compound  space group  system  method  remark  result
a-SiLaOx (Si:La = 52:48)  -  -  ML-r²SCAN  a learned potential made the glass  dielectric constant κ (static) 13.5
AgMg2GaS4 (silver magnesium gallium sulfide)  #121  (001) slab  ML-r²SCAN  -  surface energy σ 0.81 J/m^2
a-Ge–As–Se–S (25 at.% Ge, 9 at.% As, 44 at.% Se and 22 at.% S)  -  -  ML-r2SCAN+rVV10  a learned potential made the glass  modulus of elasticity in tension 15.0 GPa
Be4ZnS5 (beryllium zinc sulfide)  #160  interstitial Be, growth conditions giving the lowest defect formation energy  ML-r2SCAN with HSE06 band edges  further charges may be stable  midgap formation energy 2.76 eV
Fr1 K1 S10 Si2 Ta2  #29  -  ML-r2SCAN, with HSE06's ε∞  -  low-frequency dielectric constant 9.8
zinc-blende ZnTe(110)/cubic InSb(110) heterojunction  -  -  ML-r2SCAN+rVV10 with HSE06 band edges  -  valence-band offset (ZnTe minus InSb) -0.66 eV
BaPt2Sn intermetallic  #62  -  ML-r²SCAN  -  formation energy from the elements -0.81 eV atom⁻¹
LaRhCuZn  P2/m  -  ML-r2SCAN+rVV10  -  compression modulus 91 GPa
BaMnF6 (barium manganese fluoride)  #148  -  ML-r2SCAN+U  -  elastic shear modulus 24.7 GPa
FeTi3TaO10 (iron titanium tantalum oxide)  #102  -  ML-HSE06  -  predicted band gap 3.30 eV
Ti2CCl2/1L ZrSe3 contact  -  -  ML-r2SCAN+rVV10 with HSE06 band edges  this method failed a lab check  n-type Schottky barrier 0.41 eV
a-Si-Ti-Ta-Sc-O-N (cation ratio Si:Ti:Ta:Sc = 38:31:16:15, N/(N+O) = 0.06)  -  -  an ML model of a learned potential  -  density ρ 3.94 g cm⁻³
In0.875Ga0.125As/In0.5625Al0.4375As on In0.875Al0.125P(001)  -  -  ML-HSE06 + spin-orbit coupling  this method failed a lab check  valence-band offset (In0.875Ga0.125As minus In0.5625Al0.4375As) 0.34 eV
a-Fe–Al–Si–P (60 at.% Fe, 7 at.% Al, 13 at.% Si and 20 at.% P)  -  -  ML-r²SCAN  a learned potential made the glass  density ρ 6.30 g cm⁻³
Ag1 Ga1 Si1 Te4  #82  Te vacancy defect  ML-r2SCAN+rVV10 with HSE06 band edges  further charges may be stable  trap level E_t − E_v (0/1−) 1.00 eV
Tl3Pt/a-ZrO2  -  -  ML-r²SCAN  a learned potential made the glass  work of separation with slabs frozen at the interface geometry 0.30 J/m^2
Pb4(CO3)Cl6·H2O  #11  -  ML-r²SCAN  without LO-TO splitting  highest phonon wavenumber at q = 0 (without LO–TO splitting) 3569 cm⁻¹
Rb2PtS2 (rubidium platinum sulfide)  #71  (001) slab, from the bulk band edges  ML-r2SCAN+rVV10  -  E_vac − E_VBM 1.87 eV
C28H22Co3O20P4  #2  -  ML-r2SCAN+rVV10  -  effective mass of holes 19.0 m0
KCuHfSe3  Pnma  -  ML-r²SCAN  -  predicted band gap 0.62 eV
Ga(010)–Si-terminated La2SiO5(010) interface  -  -  ML-r2SCAN+rVV10 with HSE06 band edges  -  n-type Schottky barrier 2.16 eV
Al(001)–BaF2(110) interface  -  -  ML-r2SCAN+rVV10 with HSE06 band edges  -  n-type Schottky barrier 2.78 eV
In8Te (indium telluride)  #164  (01-11) slab  ML-r2SCAN+rVV10  -  WF 4.02 eV
amorphous W47Ta33Zn20 oxide  -  -  ML-r2SCAN+rVV10  a learned potential made the glass  density ρ 6.21 g cm⁻³
SnZr2O6 (tin zirconium oxide)  #136  -  ML-r2SCAN+rVV10  -  compression modulus 216 GPa
Sc3S2 (scandium sulfide)  #166  (10-11) slab  ML-BEEF-vdW, on RPBE's structures  -  adsorption energy ΔE_O calculated with the BEEF-vdW functional -3.66 eV
C5H8F4N2O  #15  -  ML-r²SCAN  -  low-frequency dielectric constant 3.73
Cu2 S1 Se3 Si1 Zn1  #146  -  ML-r2SCAN and r2SCAN+rVV10  -  low-frequency dielectric constant 10.0
HfC/3C-SiC(100) Schottky junction  -  -  ML-r2SCAN with HSE06 band edges  this method failed a lab check  n-type Schottky barrier 0.16 eV
Sr2YGaS5  P-1  at 300 K  ML-r2SCAN+rVV10  -  κ_lat without phonon-isotope scattering 1.96 W/(m K)
MoRh3 intermetallic  #194  (10-10) slab  ML-r²SCAN  -  WF 4.85 eV
Zn2P  Fd-3m  -  ML-r²SCAN  -  predicted band gap 0.00 eV